Surrogate-model predictions

[surrogate r2SCAN+rVV10] B35 CoSn(10-10) on a rhombohedral MgTiO3(01-12) substrate (remark: this method failed a lab check: work of separation): work per unit area to separate the interface into two free surfaces = 1.36 J m⁻²
[surrogate r2SCAN+rVV10] cubic HfRu(100) on a monoclinic Y2Si2O7(110) substrate (remark: this method failed a lab check: work of separation): work per unit area to separate the interface into two free surfaces = 1.65 J m⁻²